crystal & space group & method & ionic permittivity \\
\hline
SrCuCrSeS2 & P-1 & ML-r2SCAN meta-GGA & 7.7 \\